Machine-learning estimates for known or invented materials (not calculations)

We ran ML-r2SCAN with hybrid band edges on a film of a-BeO on Si (remark: a learned potential made the glass; this method failed a lab check) and found that its conduction band offset (barrier for electrons) is 2.99 eV. When P6₃/mmc Pm(0001) on P6₃mc MgTe(10-10) is calculated with ML-r2SCAN+rVV10 (remark: this method failed a lab check), the work per unit area to separate the interface into two free surfaces is 1.30 J/m². We ran ML-DFT-r2SCAN on a CuLa₃Ge₂(001) slab [No. 62] and found that its electron work function is 2.97 eV. We ran ML-r2SCAN+U on a neutral missing O atom (VO) in P₆O₁₃ [No. 12] (O-rich) and found that its formation energy is 3.15 eV. We ran ML-HSE06 with spin–orbit coupling on the In₀.₈₁₂₅Ga₀.₁₈₇₅As₀.₃₇₅P₀.₆₂₅/GaSb heterojunction, (001) orientation, at the in-plane lattice constant of InP (remark: this method failed a lab check) and found that its electron barrier from the first layer into the second layer is 0.69 eV. When the BeSb/a-Al₂O₃ interface, with 4.5 interfacial O atoms per nm² is calculated with ML-DFT-r2SCAN (remark: a learned potential made the glass), the ideal work of separation with unrelaxed surfaces is 2.66 J/m². We ran an ML model of the study of adsorption in HSE06+D4 (starting from r2SCAN's structures) on a Ta₉La₂Te₁₆(11-22) slab [No. 143] and found that its adsorption energy of hydrogen from HSE06 with the D4 dispersion correction is -0.94 eV. When BaYCuO3 [Pbcm] is calculated with ML-DFT-r2SCAN, the K0 is 92 GPa. When CoFeNb₂O₈ [No. 12] is calculated with ML-DFT-r2SCAN, the εs is 43.6. When MoNiCo₁₂Mg₂As₈ [No. 38] is calculated with ML-DFT-r2SCAN, the plasma energy is 1.61 eV. We ran ML-DFT-r2SCAN on the Fe₃Ti/a-Al₂O₃ interface (remark: a learned potential made the glass; this method failed a lab check) and found that its effective work function (EWF) is 4.04 eV. When BGeTe [No. 156] is calculated with ML-r2SCAN+rVV10, the formation enthalpy is 0.11 eV atom⁻¹. We ran ML-r2SCAN+rVV10 with HSE06 band edges on F-43m SiC(110) covered by Fm-3m Mg₂Sn(110) and found that its hole barrier from the film into the substrate is 1.81 eV. When the crystalline Hf₃WN₄/a-ZrO₂ interface, with 4.5 interfacial O atoms per nm² is calculated with ML-DFT-r2SCAN (remark: a learned potential made the glass; this method failed a lab check), the effective work function (EWF) is 3.93 eV. We ran ML-DFT-r2SCAN on the Au₃V/a-Al₂O₃ interface (remark: a learned potential made the glass) and found that its ideal work of separation with unrelaxed surfaces is 0.85 J/m². We ran ML-PBEsol with spin–orbit coupling on PtAl₆Sb₂ [No. 189] and found that its room-temperature resistivity is 26.9 μΩ·cm.